Surrogate-model predictions (not first-principles results):

- amorphous Ga38S9Se53: ML-r²SCAN+D3 (remark: a learned potential made the glass) per-atom formation energy -0.60 eV per atom
- I4/mmm NbPd3(112) on R3m InSe(0001), fit 2: ML-r²SCAN+rVV10 with HSE06 band edges (remark: this method failed a lab check) φBn 0.10 eV
- Si0.78Te0.22O2 glass: ML-r²SCAN+rVV10 (remark: a learned potential made the glass) energy of formation ΔEf -2.54 eV per atom
- (001)-oriented ordered Mg0.8Cd0.2O surface (I4/m): ML-r²SCAN meta-GGA (r2SCAN) adsorption energy for *H 0.64 eV
- Bi2TeO5 (Pnma): ML-r²SCAN bulk modulus B0 41.1 GPa
- Si0.65Te0.2Mg0.08Sr0.07O1.85 glass: ML-r²SCAN+rVV10 (remark: a learned potential made the glass) mass density ρm 3.25 g/cm³
- interface between W (110) and MgO (001): ML-r²SCAN+rVV10 (remark: this method failed a lab check) separation work 0.91 J/m2
- interface of β-Sc2O3 with β-Al1.25In0.25Ga0.5O3, (001) orientation, at the in-plane lattice constant of β-In0.5Ga1.5O3: an ML model of a dielectric-dependent hybrid + spin-orbit coupling (remark: this method failed a lab check) valence band lineup (β-Sc2O3 measured from β-Al1.25In0.25Ga0.5O3) 0.23 eV
- Ta6TiC3S6 (Fm-3m): ML-r²SCAN predicted bandgap 0.00 eV
- neodymium oxide (Nd2O3) (R-3), (10-17) surface plane, from the bulk band edges: ML-HSE (remark: 4f levels left out) VBM depth below vacuum 5.67 eV
- PbTa on top of a-HfSiO4: ML-r²SCAN (remark: a learned potential made the glass; this method failed a lab check) effective work function 4.41 eV
- WS2 monolayer/VS2 interface: ML-r²SCAN+rVV10 with HSE06 band edges (remark: this method failed a lab check) φBn 1.66 eV